According to ML-r2SCAN+rVV10, a film of La(001) on Sn-terminated 211 MAX-structured Ti2SnC(0001) (remark: this method failed a lab check) has a work of separation of 2.57 J m-2.
At the ML-r2SCAN+rVV10 level, a film of Cu(111) on anti-rutile-structured Ti2N(110) (remark: this method failed a lab check) shows a work of separation of 3.03 J m-2.
At the ML-r2SCAN+rVV10 level, CuAu(101) on LiAlO2(100) (γ-LiAlO2 structure) (remark: this method failed a lab check) shows a work of separation of 0.55 J m-2.
According to ML-r2SCAN+rVV10, a film of Ir(111) on calcite-structured MgCO3(10−14) (remark: this method failed a lab check) has a work of separation of 0.58 J m-2.
According to ML-r2SCAN+rVV10, a film of In(101) on Ga2O3(010) (β-gallia type) (remark: this method failed a lab check) has a work of separation of 1.31 J m-2.
According to ML-r2SCAN+rVV10, Cr(110) on Bi2O3(−101) (bismite structure) (remark: this method failed a lab check) has a work of separation of 2.20 J m-2.
According to ML-r2SCAN+rVV10, a film of Os(0001) on Hf-terminated orthorhombic perovskite-structured SrHfO3(101) (remark: this method failed a lab check) has a work of separation of 1.62 J m-2.
At the ML-r2SCAN+rVV10 level, a film of Rh(001) on berlinite-structured AlPO4(10−12) (remark: this method failed a lab check) shows a work of separation of 0.89 J m-2.
According to ML-r2SCAN+rVV10, CoAl(110) on TiO2(001) (anatase structure) (remark: this method failed a lab check) has a work of separation of 1.43 J m-2.
At the ML-r2SCAN+rVV10 level, a film of Pd(001) on Ta-terminated TaN(10−12) (tungsten carbide type) (remark: this method failed a lab check) shows a work of separation of 4.99 J m-2.
According to ML-r2SCAN+rVV10, a film of W(110) on Si-terminated A15-structured V3Si(111) (remark: this method failed a lab check) has a work of separation of 4.82 J m-2.
According to ML-r2SCAN+rVV10, a film of Li(110) on Sn-terminated orthorhombic perovskite-structured CaSnO3(010) (remark: this method failed a lab check) has a work of separation of 2.80 J m-2.
According to ML-r2SCAN+rVV10, a film of Cr(110) on Si3N4(10−10) (α-silicon nitride type) (remark: this method failed a lab check) has a work of separation of 3.23 J m-2.
At the ML-r2SCAN+rVV10 level, a film of Cu(001) on B-terminated aluminium diboride-structured AlB2(0001) (remark: this method failed a lab check) shows a work of separation of 3.43 J m-2.
According to ML-r2SCAN+rVV10, Au(111) on SrO-ended SrTiO3(001) (cubic perovskite structure) (remark: this method failed a lab check) has a work of separation of 0.77 J m-2.
At the ML-r2SCAN+rVV10 level, a film of K(110) on C40-structured NbSi2(0001) (remark: this method failed a lab check) shows a work of separation of 0.88 J m-2.